Values estimated by a neural network (not calculations):

When Po (space group R-3m) is calculated with ML-DFT (r2SCAN), the resistivity at 300 K is 16.8 μΩ cm.
We ran ML-DFT-PBEsol on Hf3Mg6Al4N7 (space group P21/m) and found that its resistivity at 300 K is 21.6 μΩ cm.
We ran ML-DFT (r2SCAN) on Mn3CoB2C (space group Fd-3m) and found that its resistivity at 300 K is 77 μΩ cm.
When NiCu7 (space group Fm-3m) is calculated with ML-DFT (r2SCAN), the resistivity at 300 K is 2.78 μΩ cm.